Machine-learning estimates for real and hypothetical materials.

ML-r²SCAN+rVV10 gives a-H8N21Si26Ta45 (mass density 2.179 g cm⁻³) (remark: a learned potential made the glass) a formation energy of -0.4 eV per atom. ML-HSE06 + spin-orbit coupling gives the interface of CdMgS (Cd fraction 0.25) with In0.75Al0.25As0.625P0.375 on InP(001) (remark: this method failed a lab check) a conduction-band offset (second layer minus the first layer) of -0.5 eV. ML-r²SCAN with HSE06's shift gives a-Ca0.8Ge0.2O1.2 (remark: a learned potential made the glass; this method failed a lab check) an estimated Tauc gap of 4.4 eV. ML-HSE gives Cu2O4Th in I41/a, no. 88 a heat of formation of -2.1 eV per atom. ML-r²SCAN+rVV10 gives BaRb2SSnTe3 in C2221, no. 20 a shear modulus μ of 10 GPa. ML-r²SCAN gives nitrogen in palladium at 450 K a segregation free energy at grain boundaries (ΔF_seg) of -0.4 eV. ML-r²SCAN+rVV10 with HSE06 band edges gives P63/mmc BN(0001) on top of F-43m ErAuSn(110) (remark: 4f levels left out) a valence-band offset (film minus the substrate) of -3.5 eV. ML-r²SCAN with HSE06 band edges gives Zr on Sc's site in Sc4In6SnTe16 in P21 (in the growth that favours it most) (remark: further charges may be stable) a defect formation energy with EF halfway between the VBM and CBM of 0.6 eV. ML-r²SCAN gives a (100)-oriented surface of orthorhombic Bi2O5Si in Cmc21, no. 36 (from the bulk band edges) an ionisation energy of 7.0 eV. ML-r²SCAN+U and HSE06 predicts that Cl6MgPo in R-3, no. 148 has an electronic dielectric constant of 3.7. ML-r²SCAN predicts that Sc2Co2C3 in Imm2 has a plasma frequency ωp of 2.7 eV. ML-r²SCAN with HSE06 band edges gives an aluminum dopant on a zinc site (Al(Zn)) in MoO6Sr2Zn in I4/m, no. 87 (remark: further charges may be stable) a (+/0) CTL above the VBM of 3.2 eV. ML-r²SCAN with HSE06 band edges gives interstitial O in SmB3O6 in Pca21 (in the growth that favours it most) (remark: further charges may be stable) a defect formation energy with EF halfway between the VBM and CBM of 2.8 eV. ML-r²SCAN gives a (011)-oriented surface of B6Rh8Sr3 in Fmmm, no. 69 a surface energy per unit area of 1.7 J/m². ML-r²SCAN+rVV10 gives amorphous Ge33As41S23Te3 (remark: a learned potential made the glass) a Young modulus of 36 GPa. ML-r²SCAN+U gives Mo3O43Sr12Ta3 in I-4, no. 82 an estimated band-gap energy of 1.0 eV.